Estimates for ideal, clean interfaces

We ran ML-estimated r2SCAN+rVV10 on Pmmn RuB2(001) on P-3m1 Ti2O(01-11) and found that its work of separation is 4.22 J/m².

When the CuSe2(101)/InAs(100) interface is calculated with ML-estimated r2SCAN+rVV10 (remark: this method failed a lab check: work of separation), the work of separation is 1.13 J/m².